Estimates from a network trained on simulations (not simulated directly).

compound; symmetry; method; valence-band hole effective mass [m_e]
VNi8Zn7O16; #2; ML-r2SCAN+U; 8.6
CsAl2Se2(AsSe4); C2/c; ML-r²SCAN; 1.99